Estimated by a model fitted to DFT

| Compound | Symmetry | System | Method | Remark | Result |
|---|---|---|---|---|---|
| theta-Al2O3 | - | Mg_Al-P_O complex | ML-HSE06 | shallow levels aren't counted | transition level above valence band (+2/0) 2.11 eV |
| monoclinic HfO2 | - | O_Hf-K_i complex | ML-predicted HSE06 | - | binding energy (positive if they attract) (O_Hf(-2) + K_i(+1) → O_Hf–K_i(-1)) 1.93 eV |
| beta-Si3N4 | P63/m | single O interstitial and the Li_i defect side by side | estimated HSE06 | shallow levels aren't counted | ε(+1/-1) − E_V 1.67 eV |
| α-quartz SiO2 | P3221 | nearest-neighbor pair of a Sn_Si substitution and arsenic in place of one oxygen atom | ML-estimated HSE06 | - | binding energy (positive if they attract) (between neutral defects) 0.85 eV |
| 4H-SiC | - | Lu on Si moving with a neighbouring V_Si in charge state +3 | ML-predicted HSE06 | - | migration barrier 5.36 eV |
| wurtzite GaN | P63mc | nearest-neighbor pair of Hf on the Ga site and Ge at a Ga site | surrogate HSE06 | shallow levels aren't counted | +2/0 thermodynamic level below the CBM 0.01 eV |
| alpha-SnO | P4/nmm | K on Sn's site next to Si on O's site | ML-predicted HSE06 | - | binding energy (positive if they attract) (Fermi level at mid-gap) 1.63 eV |
| β-Ga2O3 | - | Ni on the Ga sublattice next to one Be atom in place of a host Ga atom | estimated HSE06 | - | binding energy (positive if they attract) (Fermi level at the conduction band's bottom) -0.33 eV |
| diamond-cubic Ge | - | one C atom in an interstitial position adjacent to a single O interstitial | ML-estimated HSE06 | - | binding energy in the neutral charge state 1.26 eV |
| 2H-WSe2 | P63/mmc | N on the Se sublattice immediately neighbouring interstitial Ni | estimated HSE06 | shallow levels aren't counted | energy of the +1/0 transition above the valence band top 0.13 eV |
| TaC | Fm-3m | S_C–V_C pair, rock-salt | ML-estimated r2SCAN | - | migration barrier 3.6 eV |
| bixbyite In2O3 | Ia-3 | Na_i interstitial beside a Mg_In substitution | ML-estimated HSE06 | - | binding energy (positive if they attract) (between neutral defects) 2.49 eV |